{"compound": "Li2ZnNi2TiO6", "space_group": "C2/m", "method": "ML-r²SCAN", "electron band mass [m0]": 2.0}
{"compound": "Pb6H8Cl10O10", "space_group": "Pn-3m", "method": "ML-r²SCAN+rVV10", "electron band mass [m0]": 2.0}
{"compound": "Ra2B2Ru2Pt3O15", "space_group": "C2/c", "method": "ML-r²SCAN", "electron band mass [m0]": 6}
{"compound": "TlSrPSe4", "space_group": "P21/m", "method": "ML-r²SCAN+rVV10", "electron band mass [m0]": 0.5}
{"compound": "YBiOSe2", "space_group": "P4/nmm", "method": "ML-r²SCAN", "electron band mass [m0]": 0.17}
{"compound": "SrGe2VO7", "space_group": "C2", "method": "ML-r²SCAN+U", "electron band mass [m0]": 8}
{"compound": "Na6CoSe4", "space_group": "P6_3mc", "method": "ML-r²SCAN", "electron band mass [m0]": 7}
{"compound": "BaSn3S4", "space_group": "Cmcm", "method": "ML-r²SCAN+rVV10", "electron band mass [m0]": 0.3}
{"compound": "HgF2", "space_group": "Fm-3m", "method": "ML-r²SCAN", "electron band mass [m0]": 0.3}
{"compound": "C13H12N4O", "space_group": "P-1", "method": "ML-r²SCAN+rVV10", "electron band mass [m0]": 6}
{"compound": "ZnCoF5", "space_group": "C2/c", "method": "ML-r²SCAN+U", "electron band mass [m0]": 21}
{"compound": "Al3NiO6", "space_group": "P-1", "method": "ML-r²SCAN", "electron band mass [m0]": 4}
{"compound": "NaTlGeF6", "space_group": "P312", "method": "ML-r²SCAN", "electron band mass [m0]": 0.8}
{"compound": "MgBe2Se3", "space_group": "Imm2", "method": "ML-r²SCAN+rVV10", "electron band mass [m0]": 0.4}
{"compound": "BaGa2O4", "space_group": "Fd-3m", "method": "ML-r²SCAN", "electron band mass [m0]": 0.3}
{"compound": "Sr3AlHO4", "space_group": "I4/mcm", "method": "ML-r²SCAN", "electron band mass [m0]": 1.4}
{"compound": "FrRb2NbTe4", "space_group": "I-42m", "method": "ML-r²SCAN+rVV10", "electron band mass [m0]": 0.9}
{"compound": "HgCa2Br6", "space_group": "C2/m", "method": "ML-r²SCAN+rVV10", "electron band mass [m0]": 0.5}
{"compound": "C18H14Cl2CoN2", "space_group": "P2/c", "method": "ML-r²SCAN+rVV10", "electron band mass [m0]": 10}
{"compound": "KBi4Mg2O4F9", "space_group": "Cc", "method": "ML-r²SCAN", "electron band mass [m0]": 0.7}
{"compound": "Gd6SO12", "space_group": "R-3", "method": "ML-r²SCAN", "electron band mass [m0]": 1.7}
{"compound": "Ca3Al2TiO8", "space_group": "P21", "method": "ML-r²SCAN", "electron band mass [m0]": 2.8}
{"compound": "Ba6Si2O9S", "space_group": "P-1", "method": "ML-r²SCAN", "electron band mass [m0]": 1.1}
{"compound": "BeGa4P4Se", "space_group": "Pmn2_1", "method": "ML-r²SCAN", "electron band mass [m0]": 0.4}
{"compound": "C11H20Br3NO3", "space_group": "P-1", "method": "ML-r²SCAN+rVV10", "electron band mass [m0]": 7}
{"compound": "SePN3H9", "space_group": "P2_1/c", "method": "ML-r²SCAN+rVV10", "electron band mass [m0]": 0.6}
{"compound": "Ca3SnN3H", "space_group": "C2/c", "method": "ML-r²SCAN", "electron band mass [m0]": 0.5}
{"compound": "Sc3BN2O4F14", "space_group": "Cc", "method": "ML-r²SCAN, without spin-orbit coupling, over all directions", "electron band mass [m0]": 19}
{"compound": "FrNiAsO4", "space_group": "P42/mmc", "method": "ML-r²SCAN+U", "electron band mass [m0]": 0.5}
{"compound": "ScVWO7", "space_group": "Cm", "method": "ML-HSE06 with spin-orbit coupling where it matters, over all directions", "electron band mass [m0]": 1.7}
{"compound": "Al2FeMoO6", "space_group": "Cm", "method": "ML-r²SCAN+U", "electron band mass [m0]": 16}
{"compound": "Cu3Ga3Si5Sb8S4", "space_group": "I-4", "method": "ML-r²SCAN, without spin-orbit coupling, over all directions", "electron band mass [m0]": 0.22}